Machine-learning estimates, not calculations

4H-SiC (P63mc), Hf on Si's site next to interstitial H
functional: ML-estimated hybrid DFT (HSE06)
binding energy (positive if they attract) (Hf_Si(0) + H_i(-1) → Hf_Si–H_i(-1)): 0.59 eV

monoclinic hafnium(IV) oxide (P2₁/c), In_Hf–C_Hf complex
functional: ML-estimated hybrid DFT (HSE06)
binding energy (positive if they attract) (C_Hf(0) + In_Hf(-1) → C_Hf–In_Hf(-1)): 0.39 eV